Ba-Al-Zn-Ga compound Ba<sub>15</sub>Al<sub>9</sub>Zn<sub>6</sub>Ga<sub>4</sub> in No. 67 | ML-r2SCAN meta-GGA | daylight through a 10 nm film: 26.7 %
indium nickel germanide (In<sub>3</sub>Ni<sub>2</sub>Ge<sub>4</sub>) in No. 12 | ML-r2SCAN meta-GGA | daylight through a 10 nm film: 14.6 %
Al<sub>2</sub>Ga<sub>3</sub>InIr<sub>2</sub>Ni in No. 38 | ML-r2SCAN meta-GGA | daylight through a 10 nm film: 30.1 %
Ca-Pd-Zr compound Ca<sub>8</sub>Pd<sub>2</sub>Zr in No. 12 | ML-r2SCAN meta-GGA | daylight through a 10 nm film: 47.2 %